Surrogate-model predictions

## Hf (10-11)/NbC (100)
estimated r²SCAN+rVV10 results
work of separation: 3.8 J/m²